Approximate values from a learned model for known or invented materials (not calculations):

With ML-HSE06, we obtain for TiGeO4(0 0 1) surface [Cm] (from the bulk band edges) an ionization potential (IP) of 8.4 eV.

With ML-HSE06, we obtain for Na4Cu2S3(1 1 0) surface [I41/a] (from the bulk band edges) an ionization potential (IP) of 4.2 eV.

With ML-r2SCAN, we obtain for Cs2CaPu3O12(1 0 0) surface [P-1] (from the bulk band edges) an ionization potential (IP) of 4.8 eV.

With ML-r2SCAN, we obtain for Fe2O2F3(1 1 -2) surface [C2/c] (from the bulk band edges) an ionization potential (IP) of 7.3 eV.

With ML-r2SCAN+rVV10, we obtain for Ca6ZrO8(1 1 0) surface [Fm-3m] (from the bulk band edges) an ionization potential (IP) of 4.8 eV.

Calculations on cubic Rb2MnF6(1 1 0) surface (from the bulk band edges) with ML-HSE06 yield an ionization potential (IP) of 10.1 eV.

With ML-HSE06, we obtain for SrHfS3(1 0 0) surface [Pnma] (from the bulk band edges) an ionization potential (IP) of 6.8 eV.

With ML-HSE06, we obtain for Cd2V2O7(0 0 1) surface [P-1] (from the bulk band edges) an ionization potential (IP) of 8.1 eV.

Calculations on CsRbSrV4O12(1 -1 0) surface [P-1] (from the bulk band edges) with ML-HSE06 yield an ionization potential (IP) of 8.2 eV.

Calculations on NaTaO3(3 1 0) surface [P4/mbm] (from the bulk band edges) with ML-r2SCAN yield an ionization potential (IP) of 7.1 eV.

With ML-HSE06, we obtain for SrSi2B2S8(0 0 1) surface [Pnma] (from the bulk band edges) an ionization potential (IP) of 6.8 eV.

With ML-HSE06, we obtain for Mg2Cd4Ga2Se9(2 1 0) surface [I-4] (from the bulk band edges) an ionization potential (IP) of 6.6 eV.

Calculations on Ba2Y2O5(0 0 1) surface [C2/m] (from the bulk band edges) with ML-r2SCAN yield an ionization potential (IP) of 2.8 eV.

Calculations on RbNS2O4F2(0 1 0) surface [P21/c] (from the bulk band edges) with ML-r2SCAN yield an ionization potential (IP) of 8.2 eV.

With ML-HSE06, we obtain for Y2Hf2Be4B10MoO27(1 -1 0) surface [P-1] (from the bulk band edges) an ionization potential (IP) of 5.0 eV.

With ML-r2SCAN, we obtain for the (221) surface of Sr3Sc(CO3)F7 [Cmcm] (from the bulk band edges) an ionization potential (IP) of 7.1 eV.